At the ML-r²SCAN level, Ba4Ge2S2O9 (P63/mmc, no. 194) (remark: without LO-TO splitting) shows a top optical phonon of 960 cm⁻¹.

At the ML-r2SCANh level, HgGaAlSiAs4 (P21) (remark: without LO-TO splitting) shows a top optical phonon of 410 cm⁻¹.